Learned estimates of DFT results for materials that may not exist (not first-principles results).

Formula  Space group  Case  Theory  Ionisation energy [eV]
Ba6SnO8  Fm-3m  (110) surface, from the bulk band edges  ML-r²SCAN  2.8